# A fitted model's guesses for known or invented materials (not simulated directly)

ML-r2SCAN meta-GGA run on Fe4Pd13Sn3 (Pmm2) finished: energy gain of the FM state over the most stable alternative spin configuration = 0 meV per magnetic atom
ML-r2SCAN+rVV10 with HSE06 band edges run on La₃CuGeS₇ (#173), missing Ge atom, in the growth that favours it most (remark: further charges may be stable) finished: defect formation energy of the +2 charge state for EF at the valence band edge = 0.50 eV
ML-r2SCAN meta-GGA run on HfRuCa (Pnma) finished: visible transmittance T_vis at a film thickness of 10 nm = 24.9 %
ML-r2SCAN meta-GGA run on TlZr₂BeO (#155) finished: intensity reflection coefficient at 450 nm = 50.8 %
ML-r2SCAN+U run on GeP₂O₄Cs₂ (#62) finished: single-crystal elastic constant C33 = 32 GPa
ML-r2SCAN meta-GGA run on Ti₆NiPt (#65) finished: bulk modulus = 141 GPa
ML-r2SCAN meta-GGA run on TmMn₂Ge₂ (#139) finished: single-crystal elastic constant C44 = 50.9 GPa
ML-r2SCAN meta-GGA run on Ba₂EuZrO₆ (#225) finished: shear wave velocity = 3.14 km s⁻¹
ML-r2SCAN meta-GGA run on Zr₃Sc₄Zn₅Ni₇ (#191) finished: imaginary part of the interband dielectric function at 0.75 eV = 56
ML-r2SCAN meta-GGA run on SmBi2O4Cl (P4/mmm) finished: phonon free energy Fph(200 K) = 27.9 meV/atom
ML-r2SCAN+U run on GaBMoF₈ (#9) finished: energy separation to the next valence band of the same spin = 0.019 eV
ML-r2SCAN+rVV10 run on amorphous Sr85H15 at 2.139 g/cm³ (remark: a learned potential made the glass; the potential biases the coordination) finished: average coordination number Z = 8.1
ML-r2SCAN meta-GGA run on Al₄SiO₈ (#12), at 300 K finished: coherence contribution to lattice thermal conductivity in percent = 2.2
ML-r2SCAN meta-GGA run on Y₃Rh₉Sn₃Si₂ (#189) finished: E_coh (SOC) = 5.54 eV/atom
ML-r2SCAN meta-GGA run on Ca₃Zn₃Si₂ (#63) finished: lowest plasmon energy = 12.9 eV
ML-HSE06 hybrid DFT run on SiS (Cm) finished: optical index n = 2.40
ML-r2SCAN+rVV10 shifted to the HSE06 gap run on K₂CaCuBr₅ (#36) finished: refractive index at 589 nm for light polarized along c = 1.81
ML-r2SCAN+rVV10 run on Sn2Sb2O4S (P-3m1) finished: predicted band-gap energy (incl. SOC) = 0.69 eV
ML-r2SCAN meta-GGA run on MnCd₁₃In₁₇P (#6) finished: total magnon bandwidth W_mag = 27 meV
ML-r2SCAN+rVV10 run on NiSc₃I₃ (#11) finished: spin polarisation at the Fermi level = 9 %
ML-r2SCAN+rVV10 with HSE06 band edges run on RbSmSe₂(101̄1) (R3̄m) on top of Si(100) (Fd3̄m), fit 2 (remark: 4f levels left out) finished: electron barrier from Si into RbSmSe₂ = 0.19 eV
ML-r2SCAN meta-GGA run on Zr4SiPt3 (P63/mmc) finished: intensity reflection coefficient at 550 nm = 50.6 %
ML-r2SCAN+rVV10 with HSE06 band edges run on F-43m CuI(110) on R-3m Bi2Se3(0001) finished: electron barrier from Bi₂Se₃ into CuI = 2.86 eV
ML-r2SCAN meta-GGA run on Si₃Ca₃Cu₄ (#38) finished: calculated density = 4.12 g/cm³